Within ML-HSE06 hybrid DFT, non-crystalline Ge–Sb–Se (20 at.% Ge, 12 at.% Sb and 68 at.% Se) (remark: a learned potential made the glass) is found to have an estimated gap without tail states of 2.2 eV.
Within ML-r2SCAN meta-GGA, amorphous Sb oxynitride with 28% N (remark: a learned potential made the glass) is found to have an estimated electronic gap counting tail states of 2.0 eV.
Within ML-r2SCAN meta-GGA, non-crystalline SiYO<sub>x</sub> (Si:Y = 67:33) (remark: a learned potential made the glass) is found to have an estimated electronic gap counting tail states of 4.7 eV.
non-crystalline Si–Te–Se (44 at.% Si, 45 at.% Te and 11 at.% Se) was studied in ML-r²SCAN+D3 (remark: a learned potential made the glass), where its estimated gap without tail states equals 1.5 eV.
non-crystalline Ge–Sb–Te–S (15 at.% Ge, 5 at.% Sb, 13 at.% Te and 67 at.% S) was studied in ML-HSE06 hybrid DFT (remark: a learned potential made the glass), where its estimated gap without tail states equals 2.3 eV.
amorphous Si60Al22Ta18 oxide was studied in ML-HSE06 hybrid DFT (remark: a learned potential made the glass), where its estimated electronic gap counting tail states equals 5.0 eV.
amorphous Ge45Sb18Se28S9 was studied in ML-HSE06 hybrid DFT (remark: a learned potential made the glass), where its estimated gap without tail states equals 1.5 eV.
Within ML-r2SCAN meta-GGA, amorphous Sc55Al23Si22 oxide (remark: a learned potential made the glass) is found to have an estimated electronic gap counting tail states of 4.2 eV.
non-crystalline Si-Mg-Ta-O-N (cation ratio Si:Mg:Ta = 59:36:5, N/(N+O) = 0.3) was studied in ML-HSE06 hybrid DFT (remark: a learned potential made the glass), where its estimated electronic gap counting tail states equals 4.2 eV.
amorphous Si23Ga7Se39Te31 was studied in ML-r²SCAN+D3 (remark: a learned potential made the glass), where its estimated gap without tail states equals 1.6 eV.
Within ML-HSE06 hybrid DFT, non-crystalline AlScTiGeO<sub>x</sub> (Al:Sc:Ti:Ge = 49:38:7:6) (remark: a learned potential made the glass) is found to have an estimated electronic gap counting tail states of 4.8 eV.
amorphous As47Al9Se29S15 was studied in ML-HSE06 hybrid DFT (remark: a learned potential made the glass), where its estimated gap without tail states equals 2.1 eV.